Estimates for ideal, clean interfaces

We ran ML-r2SCAN+rVV10 on a Pd₇Se₄(010)/Pd₁₆S₇(110) stack and found that its W_sep is 2.17 J/m2.
We ran ML-r2SCAN+rVV10 on P-6m2 MoP(0001) on P6/mmm YB2(10-10) and found that its W_sep is 6.55 J/m2.
We ran ML-r2SCAN+rVV10 on a LaGa₂(0001)/SrPd₂(111) stack and found that its W_sep is 2.14 J/m2.
We ran ML-r2SCAN+rVV10 on a NbRh₃(110)/MoC(11-20) stack and found that its W_sep is 4.7 J/m2.
When a rhombohedral BaTiO₃(11-20)/HgCdO₂(100) stack is calculated with ML-r2SCAN+rVV10, the W_sep is 1.03 J/m2.
We ran ML-r2SCAN+rVV10 on a TiNiSn(110)/Sr₃SiO(100) stack and found that its W_sep is 1.57 J/m2.
We ran ML-r2SCAN+rVV10 on P21/m V2O5(001) on Pnma Ca2GeO4(101) and found that its W_sep is 0.63 J/m2.
We ran ML-r2SCAN+rVV10 on an Al(100)/Ba₂PCl(10-14) stack (remark: this method failed a lab check: work of separation) and found that its W_sep is 0.88 J/m2.
We ran ML-r2SCAN+rVV10 on R-3m Y2C(0001) on Pm-3m TmAu(111) and found that its W_sep is 2.24 J/m2.
When a TaN(10-10) (P-62m)/HoS(100) stack is calculated with ML-r2SCAN+rVV10, the W_sep is 2.47 J/m2.
We ran ML-r2SCAN+rVV10 on CuPd(110) on top of CaF₂(110) (remark: this method failed a lab check: a work of adhesion's change between two substrates) and found that its W_sep is 0.69 J/m2.
We ran ML-r2SCAN+rVV10 on a CoGe₂(201)/FePt(001) stack and found that its W_sep is 3.82 J/m2.